monolayer PdS2 on Zr(0001); ML-r2SCAN+rVV10; unrelaxed work of separation 6.73 J/m²
non-crystalline AlSiLaON (18.8 at.% Al, 16.7 at.% Si, 5.3 at.% La, 38.5 at.% O and 20.7 at.% N); an ML model of a learned potential; density 3.48 g/cm³
CuPd(110) in contact with MgF2(100); ML-r2SCAN+rVV10 (remark: this method failed a lab check); work of separation 0.39 J/m²
monoclinic NaGdBr4 in P2/c; ML-r2SCAN+rVV10; formation energy -2.00 eV per atom
1L-HfS2/Ta(110) interface; ML-r2SCAN+rVV10 with HSE06 band edges (remark: this method failed a lab check); electron barrier 0.50 eV
Na2LiTa9S24 in P1; ML-DFT (r2SCAN); electronic permittivity 7.84
orthorhombic LiCaP in Pmmm; ML-DFT (r2SCAN); mean lattice thermal conductivity with one isotope of each element at 300 K by the Boltzmann equation in r2SCAN 5.9 W/(m K)
tetragonal LaNi2SnAs in P4/nmm, (1 0 2) slab; ML-RPBE; adsorption energy of H by RPBE -0.39 eV
GaAs0.875P0.125/Zn0.4375Cd0.5625S on Al0.6875Ga0.3125As(001); ML-HSE06+SOC (remark: this method failed a lab check); electron barrier from the first layer into the second -0.34 eV
bilayer ZnI2O6; ML-r2SCAN+rVV10 (remark: this method failed a lab check); work of separation 0.779 J/m²
cubic Mn2PF3 in F-43m; ML-r2SCAN+U+rVV10; shear modulus 16.7 GPa
tetragonal LiSbWO6 in P-42_1m; ML-DFT (r2SCAN); shear modulus 76 GPa